Surrogate-model predictions

* Si (elemental silicon), silicon-vacancy-assisted migration of silicon-site platinum, net charge 0: estimated DFT-HSE06 migration barrier 1.41 eV